Rough figures, taken from calculations and perturbed at random

At the approximate HSE06 level, the Sn_Hf-Cu_i pair in monoclinic HfO2 shows a transition level for +2/+1 relative to the VBM of 2.1 eV. At the approximate HSE06 level, Ti at a Si site next to an extra, interstitial O atom in 4H-SiC shows a 0/-2 charge-state transition energy above the VBM of 2.37 eV.